Estimates from a network trained on simulations for known or invented materials:

monoclinic HfO2(10-1) with a CaSc2O4(100) overlayer
functional: ML-r²SCAN+rVV10 with HSE06 band edges
valence band offset ΔEv (positive if lower in the substrate): 0.38 eV

InP(100) with a SrCN2(01-12) overlayer
functional: ML-r²SCAN+rVV10 with HSE06 band edges
valence band offset ΔEv (positive if lower in the substrate): -1.42 eV

CaMg2Bi2(0001) with a BiOCl(001) overlayer, fit 2
functional: ML-r²SCAN+rVV10 with HSE06 band edges
valence band offset ΔEv (positive if lower in the substrate): -4.41 eV

AlInN2(100) [wurtzite (11-20)] with a ScAlN2(100) [wurtzite (11-20)] overlayer
functional: ML-r²SCAN+rVV10 with HSE06 band edges
valence band offset ΔEv (positive if lower in the substrate): -0.05 eV

Pna21 MgSiN2(010) on C2/c Ta2O5(100)
functional: ML-r²SCAN+rVV10 with HSE06 band edges
valence band offset ΔEv (positive if lower in the substrate): 0.88 eV

Ca2SnO4(010) with a TiO2(101) [P4_2/mnm] overlayer
functional: ML-r²SCAN+rVV10 with HSE06 band edges
valence band offset ΔEv (positive if lower in the substrate): 0.87 eV

hexagonal CdS(10-10) with a RbErO2(10-14) overlayer
functional: ML-r²SCAN+rVV10 with HSE06 band edges
remark: 4f levels left out
valence band offset ΔEv (positive if lower in the substrate): -0.12 eV

CaF2(111) with a K2PtS2(011) overlayer
functional: ML-r²SCAN+rVV10 with HSE06 band edges
valence band offset ΔEv (positive if lower in the substrate): 5.61 eV